Read every value below as a machine-learned estimate of what the stated method would give, not as a calculation or measurement. Some random noise has been added.

For reference, the ML-r²SCAN+rVV10 interfacial work of separation (both surfaces relaxed, impurity retained by the one that binds it more strongly) for the Fe(110)/Sc₂O₃(110) interface after the addition of Cl at a dose of 7.3e14 cm^-2 (remark: this method failed a lab check: a work of adhesion's change between two substrates) is 0.4 J m-2.
Based on ML-r²SCAN+rVV10, the interfacial work of separation for Cr(110)/TiN(110) with N at 2.6 atoms per nm² between film and substrate (remark: this method has passed no lab check, and failed one on pairs that react) is estimated at 3.1 J m-2.
Going by ML-r2SCAN, the relaxed separation energy per unit area for Ru-terminated RuSi(111) covered first with Si at a coverage of 0.47 ML and then with Ag(001) (remark: not checked against measurements) should be 1.87 J m-2.
Based on ML-r²SCAN+rVV10, the relaxed separation work for the Fe(110)/La-terminated La₂SiO₅(010) interface after the addition of 1/3 ML of Cl (remark: this method failed a lab check: a work of adhesion's change between two substrates) is estimated at 0.6 J m-2.
System: a film of Sn(100) on CoSi₂(111) with F impurities at 9.0e14 cm⁻² at the interface (remark: not checked against measurements); functional: ML-r2SCAN; interfacial work of separation (both surfaces relaxed, impurity retained by the one that binds it more strongly): about 0.1 J m-2.
Our ML-r²SCAN+rVV10 estimate of the relaxed separation work for a layer of Zn(0001) on a substrate of V-terminated V₃Si(111) with 5.3e14 atoms/cm² of O sandwiched between them (remark: this method has passed no lab check, and failed one on pairs that react) is 1.5 J m-2.
According to ML-r²SCAN+rVV10, the work of separation (relaxed, with the impurity staying on whichever surface gives the lower energy) for the Sn(100)/SnO₂(101) stack with Cl impurities at 1.4e15 cm⁻² between the layers (remark: this method failed a lab check: a work of adhesion's change between two substrates) equals 0.36 J m-2.
According to ML-r²SCAN+rVV10, the relaxed film-substrate work of separation for a layer of In(101) on a substrate of ZnO(101̄0) with 1.2e15 S atoms per square centimetre sandwiched between them (remark: this method failed a lab check: a work of adhesion's change between two substrates) equals about 1.04 J m-2.
Method: ML-r²SCAN+rVV10; property: relaxed work of separation (cost per unit area of detaching the film, with the impurity on the more favourable face); structure: Sb(0001) deposited over an amount of O equivalent to 2.29 ML on CoSi₂(110) (remark: this method has passed no lab check, and failed one on pairs that react); value: 0.3 J m-2.
Entry for the Cr(110)/PbWO₄(101) interface after the addition of 0.61 ML of O (remark: not checked against measurements): ML-r2SCAN film-substrate work of separation (including relaxation, with the impurity remaining on the surface where it is more stable) = 0.09 J m-2.
